F in the Mo matrix (T = 900 K) was studied in ML-r2SCAN, where its grain-boundary segregation free energy ΔG_seg equals -2.62 eV. Ru in the Ir matrix (T = 800 K) was studied in ML-r2SCAN, where its grain-boundary segregation free energy ΔG_seg equals -0.07 eV. I in the Au matrix (T = 800 K) was studied in ML-r2SCAN, where its grain-boundary segregation free energy ΔG_seg equals -0.66 eV. Pt in the Au matrix (T = 600 K) was studied in ML-r2SCAN, where its grain-boundary segregation free energy ΔG_seg equals -0.06 eV. N in the Ni matrix (T = 500 K) was studied in ML-r2SCAN, where its grain-boundary segregation free energy ΔG_seg equals -0.89 eV. K in the Ag matrix (T = 800 K) was studied in ML-r2SCAN, where its grain-boundary segregation free energy ΔG_seg equals -0.79 eV. Within ML-r2SCAN, Sc in Al at 400 K is found to have a grain-boundary segregation free energy ΔG_seg of -0.40 eV. Within ML-r2SCAN, Mg in the Cu matrix (T = 550 K) is found to have a grain-boundary segregation free energy ΔG_seg of -0.47 eV. Within ML-r2SCAN, Ti in the Rh matrix (T = 650 K) is found to have a grain-boundary segregation free energy ΔG_seg of -0.16 eV. Within ML-r2SCAN, As in the Au matrix (T = 450 K) is found to have a grain-boundary segregation free energy ΔG_seg of -0.40 eV. Within ML-r2SCAN, Tl in the Cu matrix (T = 450 K) is found to have a grain-boundary segregation free energy ΔG_seg of -0.76 eV. Within ML-r2SCAN, Ca in the Al matrix (T = 850 K) is found to have a grain-boundary segregation free energy ΔG_seg of -1.06 eV. Bi in the Cu matrix (T = 500 K) was studied in ML-r2SCAN, where its grain-boundary segregation free energy ΔG_seg equals -1.04 eV. Within ML-r2SCAN, K in the Rh matrix (T = 550 K) is found to have a grain-boundary segregation free energy ΔG_seg of -1.74 eV. As in the Al matrix (T = 500 K) was studied in ML-r2SCAN, where its grain-boundary segregation free energy ΔG_seg equals -0.49 eV. Within ML-r2SCAN, V in the Ti matrix (T = 400 K) is found to have a grain-boundary segregation free energy ΔG_seg of -0.23 eV. Within ML-r2SCAN, C in the Co matrix (T = 800 K) is found to have a grain-boundary segregation free energy ΔG_seg of -0.65 eV. Within ML-r2SCAN, Rh in the Ni matrix (T = 400 K) is found to have a grain-boundary segregation free energy ΔG_seg of -0.27 eV. Be in the Ni matrix (T = 550 K) was studied in ML-r2SCAN, where its grain-boundary segregation free energy ΔG_seg equals -0.39 eV. Within ML-r2SCAN, Mn in Ni at 650 K is found to have a grain-boundary segregation free energy ΔG_seg of -0.21 eV. C in Al at 700 K was studied in ML-r2SCAN, where its grain-boundary segregation free energy ΔG_seg equals -0.46 eV. Mg in the Cu matrix (T = 700 K) was studied in ML-r2SCAN, where its grain-boundary segregation free energy ΔG_seg equals -0.45 eV. Within ML-r2SCAN, Sn in the Ru matrix (T = 750 K) is found to have a grain-boundary segregation free energy ΔG_seg of -0.69 eV. Within ML-r2SCAN, Sb in the Ta matrix (T = 450 K) is found to have a grain-boundary segregation free energy ΔG_seg of -0.75 eV. Within ML-r2SCAN, Bi in Ru at 550 K is found to have a grain-boundary segregation free energy ΔG_seg of -1.06 eV. Within ML-r2SCAN, Cr in Au at 500 K is found to have a grain-boundary segregation free energy ΔG_seg of -0.09 eV. Within ML-r2SCAN, H in the Pd matrix (T = 400 K) is found to have a grain-boundary segregation free energy ΔG_seg of -0.15 eV. Bi in the Ru matrix (T = 600 K) was studied in ML-r2SCAN, where its grain-boundary segregation free energy ΔG_seg equals -1.05 eV. phosphorus in hexagonal close-packed cobalt at 900 K was studied in ML-r2SCAN, where its grain-boundary segregation free energy ΔG_seg equals -0.75 eV. Within ML-r2SCAN, N in the Al matrix (T = 550 K) is found to have a grain-boundary segregation free energy ΔG_seg of -0.36 eV. Ga in the Cu matrix (T = 650 K) was studied in ML-r2SCAN, where its grain-boundary segregation free energy ΔG_seg equals -0.23 eV. Ti in the Cu matrix (T = 700 K) was studied in ML-r2SCAN, where its grain-boundary segregation free energy ΔG_seg equals -0.43 eV.